Surrogate-model predictions

According to surrogate r2SCAN+rVV10, P-6m2 MoP(0001) on Fm-3m CaO(100) (remark: this method failed a lab check: work of separation) has a work of separation (WoS) of 1.25 J/m^2. According to surrogate r2SCAN+rVV10, cubic Yb(111) on monoclinic LuNbO₄(22-1) (remark: this method failed a lab check: work of separation) has a work of separation (WoS) of 1.71 J/m^2. According to surrogate r2SCAN+rVV10, orthorhombic Fe₃Al₂Si₄(010) on rhombohedral PdCoO₂(0001) has a work of separation (WoS) of 5.19 J/m^2. According to surrogate r2SCAN+rVV10, cubic MgAl₂O₄(110) on cubic Li₂AgSb(110) has a work of separation (WoS) of 1.01 J/m^2. According to surrogate r2SCAN+rVV10, F-43m NdPdBi(100) on P21/m Zn3Mo2O9(10-2) has a work of separation (WoS) of 1.19 J/m^2. According to surrogate r2SCAN+rVV10, hexagonal Cd(0001) on orthorhombic NiSi(111) has a work of separation (WoS) of 1.98 J/m^2. At the surrogate r2SCAN+rVV10 level, tetragonal TaO₂(101) on orthorhombic Nb₅B₆(010) shows a work of separation (WoS) of 3.13 J/m^2. According to surrogate r2SCAN+rVV10, hexagonal Pm(0001) on cubic TaC(100) has a work of separation (WoS) of 2.65 J/m^2. According to surrogate r2SCAN+rVV10, fcc Cu(111) on cubic LaCd(111) has a work of separation (WoS) of 2.24 J/m^2. According to surrogate r2SCAN+rVV10, hexagonal V₂AlC(0001) on orthorhombic WTe₂(001) has a work of separation (WoS) of 1.86 J/m^2. At the surrogate r2SCAN+rVV10 level, Fdd2 Au2O3(110) on F-43m ZnS(110) shows a work of separation (WoS) of 1.8 J/m^2. At the surrogate r2SCAN+rVV10 level, Fm-3m YB12(100) on Pnma NiGe(001) shows a work of separation (WoS) of 2.54 J/m^2. According to surrogate r2SCAN+rVV10, R-3m Y2C(10-14) on P-3m1 Er2O2Se(01-11) (remark: this method failed a lab check: work of separation) has a work of separation (WoS) of 1.74 J/m^2. At the surrogate r2SCAN+rVV10 level, orthorhombic NiSi(011) on hexagonal V₂AlC(0001) shows a work of separation (WoS) of 4.27 J/m^2. At the surrogate r2SCAN+rVV10 level, CsCl-type TiRe(110) on tetragonal Nb₃B₂(100) shows a work of separation (WoS) of 5.18 J/m^2. At the surrogate r2SCAN+rVV10 level, hexagonal SrIn₂P₂(10-10) on rhombohedral RbHoS₂(10-14) shows a work of separation (WoS) of 0.6 J/m^2. At the surrogate r2SCAN+rVV10 level, Pm-3m HoHg(111) on C2/c ZnSiO3(100) (remark: this method failed a lab check: work of separation) shows a work of separation (WoS) of 2.88 J/m^2. At the surrogate r2SCAN+rVV10 level, B2 ThTe(110) on cubic ZrRh₃(110) shows a work of separation (WoS) of 4.5 J/m^2. According to surrogate r2SCAN+rVV10, CuAu-I-type MnPt(101) on B2 ThTe(111) has a work of separation (WoS) of 2.72 J/m^2. According to surrogate r2SCAN+rVV10, 4H SiC(0001)B on hexagonal K₃Sb(0001) has a work of separation (WoS) of 1.82 J/m^2. At the surrogate r2SCAN+rVV10 level, cubic Rb₂O(110) on cubic SrF₂(110) shows a work of separation (WoS) of 0.67 J/m^2. According to surrogate r2SCAN+rVV10, cubic Fe₄N(100) on orthorhombic Ni₂Si(001) has a work of separation (WoS) of 4.65 J/m^2. At the surrogate r2SCAN+rVV10 level, a Ti(0001)/B-terminated MgB₂(0001) (aluminium diboride structure) stack (remark: this method has passed no lab check, and failed one on pairs that react) shows an interfacial cleavage energy of 8.05 J/m^2. According to surrogate r2SCAN+rVV10, cubic Laves phase NdPt₂(100) on tetragonal BaHI(001) (remark: this method failed a lab check: work of separation) has a work of separation (WoS) of 0.65 J/m^2.